Crystal	Symmetry	System	Theory	Remark	Result
Ni(001) on LaInO3(001) (orthorhombic perovskite structure)	-	-	ML-r2SCAN+rVV10 with HSE06 band edges	-	electron barrier 1.45 eV
Ba₃P₆O₆N₈	P-3	chlorine substituting for oxygen	ML-HSE06	further charges may be stable	transition level above valence band (+1/0) 3.36 eV
In0.3125Ga0.6875As0.1875Sb0.8125/AlSb on GaSb(110)	-	-	ML-HSE06 with spin–orbit coupling	this method failed a lab check	hole barrier from the first layer into the second 0.39 eV
Ni (100)–ML GeSe interface	-	-	ML-r2SCAN+rVV10 with HSE06 band edges	this method failed a lab check	electron barrier 0.80 eV
Zr₃TiCdTeSe₈	P1	-	ML-HSE06	-	electronic permittivity 10.2
lithium lead chloride Li₂PbCl₆	P-31m	-	ML-r2SCAN+rVV10	-	hole mass 2.76 m_e
rubidium potassium cesium telluride RbKCs₂Te₄	I422	-	ML-r2SCAN+rVV10	-	estimated band gap 1.08 eV
cubic TaN (100)/tetragonal BaTiO₃ (110), coincidence cell 2	-	-	ML-r2SCAN+rVV10	this method failed a lab check	work of separation 1.78 J/m²
diamond (110) covered by Ti₂Ga₃	-	-	ML-r2SCAN	-	interface energy 3.33 J/m²
strontium aluminum antimonide Sr₃AlSb₃	Cmce	iron substituting for aluminum	ML-HSE06	further charges may be stable	transition level above valence band (+1/0) 0.01 eV
vanadium tin zirconium oxide VSn₂ZrO₆	P-1	-	ML-r2SCAN+U	-	formation energy -2.40 eV/atom
TaRhFeGe	F-43m	-	ML-r2SCAN	-	plasma frequency 1.41 eV